Compound & Symmetry & Method & Reflectivity for light of wavelength 650 nm [%] \\
\hline
tetragonal Y$_{2}$PdAgP$_{4}$ & P$\bar{4}$m2 & ML-r²SCAN+rVV10 & 48 \\
orthorhombic Ba$_{2}$MgMn$_{2}$ & Immm & ML-r²SCAN & 53 \\
monoclinic ZrIr$_{11}$Ga & C2/m & ML-r²SCAN & 69 \\
monoclinic Ca$_{4}$RhAg & C2/c & ML-r²SCAN & 64 \\
monoclinic AgTa$_{4}$S$_{8}$ & Pm & ML-r²SCAN+rVV10 & 24 \\
monoclinic NbVSe$_{6}$ & P2$_{1}$/m & ML-r²SCAN+rVV10 & 40 \\
monoclinic BaPtAsS$_{6}$ & C2/m & ML-r²SCAN & 26 \\
orthorhombic Ca$_{2}$Pd$_{5}$Zn$_{5}$ & Pmmm & ML-r²SCAN & 68 \\
tetragonal CoPd$_{2}$Sb & P4/mmm & ML-r²SCAN & 60 \\
monoclinic Ca$_{3}$Pd$_{4}$Mg$_{7}$ & C2/m & ML-r²SCAN & 80 \\
monoclinic Ba$_{2}$SrYSe$_{4}$ & P2/m & ML-r²SCAN+rVV10 & 5 \\
monoclinic SrScMgPt$_{2}$ & Pc & ML-r²SCAN & 54 \\
AgCu2AlTe4 & I-42m & ML-r²SCAN+rVV10 & 15 \\
hexagonal Hf$_{2}$ScAl$_{3}$ & P6$_{3}$/mmc & ML-r²SCAN & 54 \\
tetragonal ordered Ti$_{0.8}$Hf$_{0.2}$ & I4/mmm & ML-r²SCAN & 56 \\
hexagonal Ta$_{2}$NiRu$_{3}$ & P6$_{3}$/mmc & ML-r²SCAN & 62 \\
BaCu8Sn4 & I4/mmm & ML-r²SCAN & 66 \\
trigonal Zr$_{4}$Al$_{40}$IrPd$_{21}$ & P3$_{1}$12 & ML-r²SCAN & 53 \\
Hf3Ag & Pm-3n & ML-r²SCAN & 68 \\
BaTa3Sb2 & I4mm & ML-r²SCAN & 45 \\
rhombohedral Zn$_{4}$ZrTa$_{3}$N$_{8}$ & R$\bar{3}$m & ML-r²SCAN & 17 \\
orthorhombic MgIr$_{2}$Al$_{10}$ & Cmcm & ML-r²SCAN & 61 \\
tetragonal Sr$_{2}$Pd$_{9}$Ga & P4/mmm & ML-r²SCAN & 55 \\
orthorhombic Ba$_{3}$Au$_{2}$In$_{3}$ & Cmcm & ML-r²SCAN & 51 \\
orthorhombic Cd$_{5}$BTe$_{4}$ & Pnma & ML-r²SCAN & 37 \\
Ca2AuSn7 & P-4m2 & ML-r²SCAN & 64 \\
LaMn5Cu7 & Imm2 & ML-r²SCAN & 59 \\
tetragonal RhYPd$_{4}$Al$_{2}$ & P4/mmm & ML-r²SCAN & 58 \\
ZrPd2Au & P-1 & ML-r²SCAN & 50 \\
monoclinic La$_{3}$Ir$_{4}$As$_{2}$ & C2/m & ML-r²SCAN & 53 \\
Y3Rh2Si4 & C2/m & ML-r²SCAN & 50 \\
rhombohedral Ca$_{2}$Cu$_{15}$Ga$_{2}$ & R$\bar{3}$m & ML-r²SCAN & 77 \\